These calculated values have been blurred a little, so none is exact

| compound | system | method | remark | result |
|---|---|---|---|---|
| GaSb (gallium antimonide) | Be on the Ga site adjacent to a Ga antisite on the Sb site | approximate HSE06 | Ga_Sb(0) may not be converged | complex binding energy for neutral pair from neutral constituents (positive means attraction) 0.49 eV |
| GaN (gallium nitride) | Mn on the Ga site adjacent to a native N interstitial | approximate HSE06 | - | complex binding energy for Mn_Ga⁰ + Nᵢ⁺¹ → (Mn_Ga–Nᵢ)⁺¹ (positive means attraction) 0.65 eV |